tetragonal BaCa$_2$OSb$_2$Zn (I4mm), 300 K | ML-r2SCAN+rVV10 | lattice contribution to the thermal conductivity 2.93 W/(m K)